Estimates, from a fitted model

Columns: ML-estimated band gap energy [eV]; ML-estimated thermal conductivity [W/(m K)]; ML-estimated Debye temperature [K]
BiK: 0.20 4.20 127
RbIn0.18P0.82Te3O8: 3.68 1.03 255
BiSnTe3: 0.17 0.62 156
Ca3Si0.27Ge0.73O: 0.82 1.37 438
cubic BiAgK2Cl6 (Fm-3m, No. 225): 2.68 0.435 170
La4Te8WO25: 3.68 1.25 271
GdEuCaO4: 3.73 3.08 387
Eu5Ge3S12: 2.00 1.52 251
AgGeSbS3: 1.89 0.470 203
Ni0.4Zn0.6O (P63mc): 3.12 8.1 467
BeRbSbP2S7: 2.82 0.86 224
Gd4Na6Ge3Te3S24: 2.25 0.85 237
cubic Ga0.69Al0.31As (F-43m, No. 216): 1.83 14.2 350
Ag0.75Li1.25O2: 1.79 4.36 391
Tl2HfBaSe4: 1.56 0.499 149
Cu0.55Ga0.48Ge0.52S2: 2.45 2.55 324